Machine-learning estimates, not calculations

{"formula": "hexagonal Hf2S (0001) on top of orthorhombic BaZnF4 (010)", "xc": "ML-predicted r2SCAN+rVV10", "remark": "this method failed a lab check: work of separation", "work of separation [J/m²]": 0.97}
{"formula": "tetragonal Ta5Si3 (110) on top of orthorhombic BaZnOS (110)", "xc": "ML-predicted r2SCAN+rVV10", "remark": "this method failed a lab check: work of separation", "work of separation [J/m²]": 2.54}
{"formula": "hexagonal MoTe2 (0001) on top of orthorhombic TlF3 (010)", "xc": "ML-predicted r2SCAN+rVV10", "work of separation [J/m²]": 0.61}
{"formula": "P63/mmc Mg(0001) on R-3m KLaTe2(10-14)", "xc": "ML-predicted r2SCAN+rVV10", "remark": "this method failed a lab check: work of separation", "work of separation [J/m²]": 0.43}
{"formula": "tetragonal MgF2 (100) on top of tetragonal ZnGeP2 (110)", "xc": "ML-predicted r2SCAN+rVV10", "work of separation [J/m²]": 0.27}
{"formula": "TiAl(101) on MgAl2O4(001) (spinel structure)", "xc": "ML-predicted r2SCAN+rVV10", "remark": "this method failed a lab check: a work of adhesion's change between two substrates", "work of separation [J/m²]": 0.82}
{"formula": "D022 NbGa3 (101) on top of hexagonal NbN (10-11)", "xc": "ML-predicted r2SCAN+rVV10", "work of separation [J/m²]": 3.15}
{"formula": "cubic MgAu (110) on top of cubic ScAs (100)", "xc": "ML-predicted r2SCAN+rVV10", "work of separation [J/m²]": 1.15}
{"formula": "cubic Ge (111) on top of rhombohedral CrGeTe3 (0001)", "xc": "ML-predicted r2SCAN+rVV10", "work of separation [J/m²]": 0.56}
{"formula": "C2/m TiO(20-1) on R-3m PtCoO2(01-12)", "xc": "ML-predicted r2SCAN+rVV10", "work of separation [J/m²]": 3.27}
{"formula": "hexagonal Ho (10-11) on top of TaN (11-20) (P-62m)", "xc": "ML-predicted r2SCAN+rVV10", "work of separation [J/m²]": 3.64}
{"formula": "Tl (0001) deposited on ZrSi2 (001)", "xc": "ML-predicted r2SCAN+rVV10", "remark": "this method has passed no lab check, and failed one on pairs that react", "work of separation [J/m²]": 1.23}
{"formula": "zircon-type TbAsO4 (110) on top of cubic GaN (100)", "xc": "ML-predicted r2SCAN+rVV10", "work of separation [J/m²]": 2.08}
{"formula": "trigonal Mg3Nb6O11 (01-12) on top of cubic CdSe (110)", "xc": "ML-predicted r2SCAN+rVV10", "work of separation [J/m²]": 1.15}
{"formula": "α-MoGe2 (001) on top of orthorhombic Ag3Sn (100)", "xc": "ML-predicted r2SCAN+rVV10", "work of separation [J/m²]": 2.2}
{"formula": "monoclinic MoO2 (100) on top of cubic YPd3 (111)", "xc": "ML-predicted r2SCAN+rVV10", "work of separation [J/m²]": 2.01}
{"formula": "Sr (001) deposited on YF3 (010)", "xc": "ML-predicted r2SCAN+rVV10", "remark": "this method failed a lab check: a work of adhesion's change between two substrates", "work of separation [J/m²]": 0.48}
{"formula": "tetragonal InBi (001) on top of orthorhombic FeAl6 (111)", "xc": "ML-predicted r2SCAN+rVV10", "work of separation [J/m²]": 0.91}
{"formula": "cubic DyH2 (110) on top of bcc Mo (110)", "xc": "ML-predicted r2SCAN+rVV10", "work of separation [J/m²]": 2.46}
{"formula": "tetragonal W5Si3 (101) on top of trigonal SiO2 (10-10)", "xc": "ML-predicted r2SCAN+rVV10", "remark": "this method failed a lab check: work of separation", "work of separation [J/m²]": 2.92}
{"formula": "tetragonal Zr5Te4 (110) on top of orthorhombic YGe (010)", "xc": "ML-predicted r2SCAN+rVV10", "work of separation [J/m²]": 1.13}
{"formula": "orthorhombic HfSi2 (021) on top of cubic LaZn (110)", "xc": "ML-predicted r2SCAN+rVV10", "work of separation [J/m²]": 2.63}
{"formula": "hexagonal LaSeF (10-12) on top of cubic Xe (100)", "xc": "ML-predicted r2SCAN+rVV10", "work of separation [J/m²]": 0.18}
{"formula": "P4/mbm Ta3B2(111) on Pnma Ni2Si(101)", "xc": "ML-predicted r2SCAN+rVV10", "work of separation [J/m²]": 4.81}